Estimated by a model fitted to DFT

When the FeSn(20-21)/MoP(10-11) interface is calculated with ML-estimated r2SCAN+rVV10, the work of separation W_sep is 2.66 J/m². When the YCu5(11-21)/Zr2Ni(110) interface is calculated with ML-estimated r2SCAN+rVV10, the work of separation W_sep is 3.22 J/m². We ran ML-estimated r2SCAN+rVV10 on I4/mcm Zr2Ni(211) on Pnma BaH2(001) (remark: this method failed a lab check: work of separation) and found that its work of separation W_sep is 1.5 J/m². When a RuAl(110)/TiSi2(111) (C54 type) stack is calculated with ML-estimated r2SCAN+rVV10 (remark: this method has passed no lab check, and failed one on pairs that react), the work of separation W_sep is 3.63 J/m². When I4/mcm Hf2Ge(211) on Cmcm V2B3(010) is calculated with ML-estimated r2SCAN+rVV10, the work of separation W_sep is 4.29 J/m². When the ZrS(001)/Ir(111) interface is calculated with ML-estimated r2SCAN+rVV10, the work of separation W_sep is 2.95 J/m². When Pm-3m LuMg(100) on Fd-3m C(100) is calculated with ML-estimated r2SCAN+rVV10 (remark: this method failed a lab check: work of separation), the work of separation W_sep is 5.27 J/m². We ran ML-estimated r2SCAN+rVV10 on Fm-3m Pt(100) on Pnnm PtGe2(010) and found that its work of separation W_sep is 3.66 J/m². When P-6m2 WN(0001) on Fd-3m LaPt2(111) is calculated with ML-estimated r2SCAN+rVV10, the work of separation W_sep is 4.86 J/m². When the NaLuS2(10-14)/tetragonal ZrO2(001) interface is calculated with ML-estimated r2SCAN+rVV10, the work of separation W_sep is 0.8 J/m². We ran ML-estimated r2SCAN+rVV10 on the Al(110)/PtIn2(110) interface and found that its work of separation W_sep is 1.87 J/m². When the Nb2Se(100)/Ti3B4(001) interface is calculated with ML-estimated r2SCAN+rVV10, the work of separation W_sep is 2.69 J/m².